Properties predicted by machine learning for possibly hypothetical materials.

Y2Sc2Ga8Co5Ir5 (space group C2/m) by ML-r2SCAN meta-GGA => dip reflectance 46.3 %
Ga₄LiMg (space group P3̄m1) by ML-r2SCAN meta-GGA => dip reflectance 70.1 %
Au₄Sn₂SrZn (space group Pmma) by ML-r2SCAN meta-GGA => dip reflectance 60.1 %
SrFe4Ga8 (space group I4/mmm) by ML-r2SCAN meta-GGA => dip reflectance 49.3 %
Pt12ZnSn3 (space group P4/mmm) by ML-r2SCAN meta-GGA => dip reflectance 58.4 %
Sr3Ag2O7 (space group I4/mmm) by ML-r2SCAN meta-GGA => dip reflectance 28.7 %
Au₂Ca₃Si₄ (space group C2/m) by ML-r2SCAN meta-GGA => dip reflectance 37.6 %
Al₈AuSc₂ (space group P4/mmm) by ML-r2SCAN meta-GGA => dip reflectance 54.6 %